According to ML-r2SCAN with HSE06's shift, amorphous Zr84Cu16 oxide (remark: a learned potential made the glass; this method failed a lab check) has an estimated optical band gap E_g from the Tauc plot of 4.43 eV.

According to ML-DFT-r2SCAN, Zn7CuS (P-6) has a free-carrier plasma frequency of 5.59 eV.

According to ML-r2SCAN+U, Ho2SiO4S (Pbcm) has a hole effective mass of 1.19 mₑ.

At the ML-r2SCAN+rVV10 level, amorphous Si40Hf35Al25 oxynitride with 50% N (remark: a learned potential made the glass) shows a density (d) of 5.72 g/cm³.

According to ML-DFT-r2SCAN, ScCuIn2 (I4/mmm) has a formation energy of -0.35 eV per atom.

According to ML-r2SCAN+rVV10, AsAu3BrO2F10 (P-1) has an electron band mass of 5.9 mₑ.

According to ML-DFT-r2SCAN, the (221) face of Zr2Pt2In (P4/mbm) has a workfunction of 3.99 eV.

According to ML-DFT-r2SCAN, Be2MgAl (P-3m1) has an estimated band gap of 0.00 eV.